Estimates, from a fitted model

ML-estimated band gap [eV]:
Li19Ba6DyNi3O20: 3.12
Ba2SrTeO6: 4.12
Nb0.043Mo0.957Se2: 1.45
MoS1.75Se0.25: 1.82
CsScSe1.2S0.8O6: 5.20
NaInS0.72Se1.28: 2.56
DyH4LiO9V2: 3.27
KAl5Cd4Se12: 2.62